ML-r2SCAN+rVV10 predicts that a neutral Nd vacancy in SrNd2Te4 [P2/m] (Nd-rich) has a defect formation energy of 7.11 eV. ML-r2SCAN+rVV10 with HSE06 band edges gives a Be (0001) coating on LaScO3 (100) an n-type SBH of 2.04 eV. ML-DFT (r2SCAN) predicts that Rb2Mg3Te4 [C222] has a clamped-ion dielectric permittivity ε(∞) of 4.53. ML-DFT (r2SCAN) gives the (110) surface of Co6InGe [P4/mmm] an energy of oxygen adsorption with the regularized-restored SCAN (r²SCAN) functional of -0.20 eV. ML-DFT (r2SCAN) gives Na5SiP3 [R-3] a ΔEf of -0.54 eV per atom. ML-r2SCAN+rVV10 gives amorphous SiN (atomic ratio Si:N = 85:15, ρ = 2.248 g/cm³) (remark: a learned potential made the glass) a Young's modulus of 118 GPa. ML-r2SCAN+U predicts that CoTiTaO6 [Cmm2] has an electron band mass of 1.29 m_e. ML-r2SCAN+rVV10 predicts that Rb8OBr3F3 [R-3m] has an electron band mass of 0.47 m_e. ML-r2SCAN+rVV10 with HSE06 band edges gives the Ag (111)/single-layer ZrS2 junction (remark: this method failed a lab check) an n-type SBH of 0.29 eV. ML-r2SCAN+rVV10 with HSE06 band edges predicts that an I4/mmm In (110) contact to F-43m AlSb (110) (remark: this method failed a lab check) has an n-type SBH of 1.09 eV. ML-BEEF-vdW, on RPBE's structures predicts that Y4HfN5(112) surface [Immm] has an energy of adsorption Ead of hydrogen at the BEEF-vdW level of -0.20 eV. ML-r2SCAN+rVV10 predicts that ScInP2(100) surface [F-43m] has an IP of 5.30 eV. ML-DFT (r2SCAN) gives the (001) surface of TaPt3Ga2 [Pmna] a surface energy γ of 1.28 J m⁻². ML-DFT (r2SCAN) predicts that LaNi2GaN [Cmcm] has a ΔEf of -0.70 eV per atom. ML-DFT (r2SCAN) predicts that amorphous Hf60Ta19Mg18La3 oxide (remark: a learned potential made the glass) has a static relative permittivity of 18.6. ML-DFT (r2SCAN) predicts that the MoZr/amorphous HfO2 interface, interfacial oxygen 2 nm⁻² (remark: a learned potential made the glass; this method failed a lab check) has an effective work function (EWF) of 3.67 eV.